Machine-learning estimates, not calculations

- P63/mmc Hf(0001) on Pnma K2SO4(100): ML-estimated r2SCAN+rVV10 (remark: this method failed a lab check: work of separation) ideal work of separation (W_sep) 0.6 J/m2
- Pt(111) coating on C54-structured TiSi₂(010): ML-estimated r2SCAN+rVV10 (remark: this method has passed no lab check, and failed one on pairs that react) separation work 4.19 J/m2
- SrGa₄(103)/CuInSe₂(101) interface: ML-estimated r2SCAN+rVV10 (remark: this method failed a lab check: work of separation) ideal work of separation (W_sep) 0.93 J/m2
- AlInP₂(001) [zincblende (100)]/ZnCN₂(100) interface: ML-estimated r2SCAN+rVV10 ideal work of separation (W_sep) 0.69 J/m2
- SrTl(111)/rhombohedral Ga₂O₃(0001) interface: ML-estimated r2SCAN+rVV10 (remark: this method failed a lab check: work of separation) ideal work of separation (W_sep) 1.85 J/m2
- PbS(100)/GaAs(100) interface: ML-estimated r2SCAN+rVV10 ideal work of separation (W_sep) 0.77 J/m2
- Cmcm Pd3S(001) on I4/mmm K2HgO2(001): ML-estimated r2SCAN+rVV10 (remark: this method failed a lab check: work of separation) ideal work of separation (W_sep) 0.82 J/m2
- NiAs(101̄1)/MnPt(101) interface: ML-estimated r2SCAN+rVV10 ideal work of separation (W_sep) 2.74 J/m2
- Hf₅Si₃(101̄0)/Nb(110) interface: ML-estimated r2SCAN+rVV10 ideal work of separation (W_sep) 4.19 J/m2
- Ta(100)/KYS₂(101̄4) interface: ML-estimated r2SCAN+rVV10 (remark: this method failed a lab check: work of separation) ideal work of separation (W_sep) 1.22 J/m2
- HoHg(111)/CdTe(111)A interface: ML-estimated r2SCAN+rVV10 (remark: this method failed a lab check: work of separation) ideal work of separation (W_sep) 1.77 J/m2
- CuAu(110)/K₂SnCl₆(110) interface: ML-estimated r2SCAN+rVV10 (remark: this method failed a lab check: work of separation) ideal work of separation (W_sep) 0.38 J/m2
- R-3m PtCoO2(0001) on Pm-3m TiRu(100): ML-estimated r2SCAN+rVV10 ideal work of separation (W_sep) 6.93 J/m2
- TaSi₂(0001)/PtTe₂(0001) interface: ML-estimated r2SCAN+rVV10 ideal work of separation (W_sep) 1.22 J/m2
- Mg(0001)/HfRu(110) interface: ML-estimated r2SCAN+rVV10 ideal work of separation (W_sep) 2.5 J/m2
- Co₃O₄(100)/SrTiO₃(100) interface: ML-estimated r2SCAN+rVV10 ideal work of separation (W_sep) 2.36 J/m2